Calculated results with some random noise added

compound & symmetry & case & functional & remark & result \\
\hline
o-hafnium oxide & Pca2$_1$, #29 & complex of substitutional Mg on the Hf site and H at an interstitial site & approximate HSE06 & the host may rearrange around Mg_Hf–H_i(+1) & transition level (+1/-1) below E$_c$ 4.65 eV \\
α-alumina & - & substitutional C on the O site & approximate HSE06 & - & acceptor level (0/-1) below E$_c$ 4.82 eV \\
rutile SnO2 & P42/mnm & Al on Sn's site next to Al on Sn's site & approximate HSE06 & - & donor level (+1/0) below E$_c$ 2.45 eV \\
ordered Hf$_{0.5}$Zr$_{0.5}$O$_2$ & Pc, #7 & complex of substitutional La on the Zr site and substitutional Y on the Zr site, atomically ordered alloy & approximate HSE06 & the host may rearrange around La_Zr–Y_Zr(+2); the host may rearrange around La_Zr–Y_Zr(+1) & double donor level (+2/+1) below E$_c$ 5.59 eV \\
m-zirconia & - & complex of substitutional Nb on the Zr site and substitutional Sc on the Zr site & approximate HSE06 & - & acceptor level (0/-1) below E$_c$ 0.94 eV \\
4H-silicon carbide & P6$_3$mc, #186 & complex of substitutional B on the Si site and a C monovacancy & approximate HSE06 & - & donor level (+1/0) below E$_c$ 1.41 eV \\
bixbyite yttrium oxide & - & complex of substitutional Al on the Y site and an O monovacancy & approximate HSE06 & - & double acceptor level (-1/-2) below E$_c$ 0.31 eV \\